Estimates for ideal, clean interfaces

Calculations on Fm$\bar{3}$m ZrO$_{2}$ (110)/R$\bar{3}$ MgPdF$_{6}$ (01$\bar{1}$2) with ML-r²SCAN+rVV10 yield a work of separation of 1 J/m². With ML-r²SCAN+rVV10, we obtain for I4/mmm Mn$_{2}$Au (110)/Cmc2$_{1}$ Si$_{2}$N$_{2}$O (010) (remark: this method failed a lab check: work of separation) a work of separation of 2.3 J/m². With ML-r²SCAN+rVV10, we obtain for Pm$\bar{3}$m RuAl (110)/P2$_{1}$/m ZrS$_{3}$ (001) (remark: this method failed a lab check: work of separation) a work of separation of 1.7 J/m². With ML-r²SCAN+rVV10, we obtain for Fd$\bar{3}$m LaRu$_{2}$ (100)/P$\bar{3}$1m SrSb$_{2}$O$_{6}$ (10$\bar{1}$2) (remark: this method failed a lab check: work of separation) a work of separation of 2.9 J/m². Calculations on Sr(111) on OsO2(101) (rutile structure) with ML-r²SCAN+rVV10 (remark: this method has passed no lab check, and failed one on pairs that react) yield a work of separation of 2.6 J/m². Calculations on R-3m Bi3Se4(0001) on Cmce Bi2TeO6(010) with ML-r²SCAN+rVV10 (remark: this method failed a lab check: work of separation) yield a work of separation of 0.3 J/m². With ML-r²SCAN+rVV10, we obtain for P6$_{3}$/mmc Ti$_{3}$SiC$_{2}$ (0001)/Im$\bar{3}$m Cs (110) a work of separation of 1.2 J/m². With ML-r²SCAN+rVV10, we obtain for Im-3m Cs(111) on F-43m AlSb(111)A (remark: this method failed a lab check: work of separation) a work of separation of 0.7 J/m².